Estimates from a network trained on simulations for real and hypothetical materials (not first-principles results).

B2Cd12Ba2S13 in P1 was studied in ML-GW (G0W0 from HSE06), where its estimated band gap equals 1.89 eV.

Within ML-DFT-r2SCAN, Br dissolved in Au at 550 K is found to have a free energy of segregation to grain boundaries of -0.57 eV.

Within ML-DFT-r2SCAN, MoV2C in Cmcm is found to have a formation energy of -0.38 eV per atom.

Within ML-DFT-r2SCAN, amorphous Fe79Hf11B10 (remark: a learned potential made the glass) is found to have a formation energy of 0.04 eV/atom.

the a-Al2O3–Ni3Zr interface was studied in ML-DFT-r2SCAN (remark: a learned potential made the glass; this method failed a lab check), where its effective work function equals 4.05 eV.

The (0001) surface plane of Y2NbBi3 in P-3m1 was studied in ML-DFT-r2SCAN, where its surface energy equals 0.77 J/m².

Within ML-DFT-r2SCAN, the (20-1) surface plane of LiZrNi3Pt3 in C2/m is found to have an adsorption energy of OH by r2SCAN of -1.16 eV.

Within ML-DFT-r2SCAN, the (100) surface plane of CsRb8Te3As3S6 in C2/c is found to have a surface energy of 0.18 J/m².

A dilute W solute in Ta in P63/mmc was studied in ML-DFT-r2SCAN, where its heat of solution from its element equals -0.02 eV.

Ag6CdBr8 in Fm-3m was studied in ML-r²SCAN+rVV10, where its bulk modulus equals 42.3 GPa.

Within ML-DD-r²SCANH with spin-orbit coupling, WSeS in Cm is found to have an estimated band gap of 1.47 eV.

Within ML-r²SCAN+rVV10 with HSE06 band edges, bcc Cs (110) on hexagonal CdS (11-20) (remark: this method failed a lab check) is found to have an electron barrier of -0.25 eV.

C18H14N8 in P-1 was studied in ML-DFT-r2SCAN, where its electronic permittivity by r2SCAN equals 3.01.

Ba3WO6 in P2_1/c (at 300 K) was studied in ML-DFT-r2SCAN, where its isotopically pure lattice thermal conductivity equals 0.98 W/(m K).

C3H10CdCl2O2S in Pna2_1 was studied in ML-r²SCAN+rVV10, where its hole mass equals 6.8 m_e.

Within ML-DFT-r2SCAN, HfTi4Ge in Pnma is found to have a bulk modulus of 118 GPa.

Within ML-RPBE, the (210) surface of CaAg9Si2 in I41/amd is found to have an adsorption energy of H by RPBE of -0.11 eV.

The (10-10) surface plane of Ga10Si9C in P-3 was studied in ML-RPBE, where its adsorption energy of O by RPBE equals -0.71 eV.

Within ML-r²SCAN with HSE06 band edges, Al on V's site in Zn2V2O7 in C2/c (in the growth that favours it most) (remark: further charges may be stable) is found to have a formation energy with Fermi level in mid gap of 2.58 eV.

Within ML-r²SCAN with HSE06 band edges, TiAl on AlN (10-10) (remark: this method failed a lab check) is found to have an electron barrier of 2.53 eV.

Within ML-r²SCAN+rVV10, orthorhombic SiS2 (100) on top of cubic Ge (111) (remark: this method failed a lab check) is found to have a work of separation of 0.28 J/m².

Within ML-DFT-r2SCAN, Sc3RuC4 on CdSe (000-1) is found to have an interface energy of -1.25 J/m².

A F atom occupying an O lattice site in Gd7InMo12O48 in Cm (in the growth that favours it most) was studied in ML-r²SCAN with HSE06 band edges (remark: further charges may be stable), where its formation energy with Fermi level in mid gap equals 0.39 eV.

The (11-20) surface of BaZn2Br6 in P-31m (from the bulk band edges) was studied in ML-DFT-r2SCAN, where its ionization energy equals 7.08 eV.

Within ML-r²SCAN+rVV10, Ba2SiTe2S2 in P2_1/m is found to have a formation energy of -1.62 eV per atom.

Within ML-r²SCAN+rVV10, amorphous H42B18N25Sc15 at 2.322 g/cm³ (remark: a learned potential made the glass) is found to have a Young's modulus of 180 GPa.

Ca3SiTe2 in Immm was studied in ML-DFT-PBEsol, where its phonon-limited resistivity at 300 K equals 47 μΩ cm.

Within ML-r²SCAN+rVV10, quasi-harmonic to first order, HfP in Fm-3m is found to have a mean linear thermal expansion at 300 K by r2SCAN of 7.8 10⁻⁶/K.

the Pt (111)/fluorite-type BaF2 (111) interface was studied in ML-r²SCAN+rVV10 with HSE06 band edges, where its electron barrier equals 4.64 eV.

Within ML-DFT-r2SCAN, Ba3Y7In3W2O24 in P-1 is found to have a bulk modulus of 142 GPa.

Within ML-DFT-r2SCAN, a neutral Al-site vacancy in Ba3ZnAl4 in P6_3mc (Al-rich) is found to have a formation energy of 1.32 eV.

Within ML-DFT-HSE06, ordered AgTe0.5Se0.5S in Cc is found to have an electronic permittivity of 8.5.